Approximate values from a learned model for possibly hypothetical materials (not simulated directly).

| formula | theory | result |
|---|---|---|
| Al0.75In0.25Sb/In0.1875Al0.6875Ga0.125As0.375Sb0.625 heterostructure grown on GaSb(110) | ML-HSE06 + SOC | predicted energy gap of In0.25Al0.75Sb 1.14 eV |
| In0.3125Al0.5Ga0.1875As/In0.0625Al0.9375As on GaAs(001) | ML-HSE06 + SOC | predicted energy gap of In0.3125Al0.5Ga0.1875As 1.64 eV |
| In0.8125Ga0.1875As0.0625P0.9375/In0.4375Ga0.5625As0.9375Sb0.0625 heterostructure grown on GaAs(001) | ML-HSE06 + SOC | predicted energy gap of In0.8125Ga0.1875As0.0625P0.9375 1.48 eV |
| GaAs0.1875Sb0.8125/AlAs on InP(001) | ML-HSE06 + SOC | predicted energy gap of GaAs0.1875Sb0.8125 0.64 eV |
| Si0.0625Ge0.875Sn0.0625/Si0.9375Sn0.0625 on GaAs(001) | ML-HSE06 + SOC | predicted energy gap of Si0.0625Ge0.875Sn0.0625 0.61 eV |
| InAs/GaAs0.75P0.25 on AlAs0.3125Sb0.6875(001) | ML-HSE06 + SOC | predicted energy gap of InAs 0.316 eV |
| In0.9375Al0.0625As0.75P0.25/InSb0.125As0.875 heterostructure grown on InP(001) | ML-HSE06 + SOC | predicted energy gap of In0.9375Al0.0625As0.75P0.25 0.71 eV |
| Al0.6875Ga0.3125As0.5625Sb0.4375/AlSb0.5P0.5 heterostructure grown on InP(001) | ML-HSE06 + SOC | predicted energy gap of Al0.6875Ga0.3125As0.5625Sb0.4375 1.55 eV |
| AlAs/Al0.9375Ga0.0625As0.6875Sb0.3125 on InP(110) | ML-HSE06 + SOC | predicted energy gap of AlAs 1.75 eV |
| GaP0.5As0.5/MgS heterostructure grown on Si0.5Ge0.5(001) | ML-HSE06 + SOC | predicted energy gap of GaAs0.5P0.5 1.90 eV |
| InP/In0.625Ga0.375As0.4375P0.5625 heterostructure grown on InP(110) | ML-HSE06 + SOC | predicted energy gap of InP 1.39 eV |
| InAs0.3125P0.6875/CdSe0.5Te0.5 on GaSb(001) | ML-HSE06 + SOC | predicted energy gap of InAs0.3125P0.6875 0.72 eV |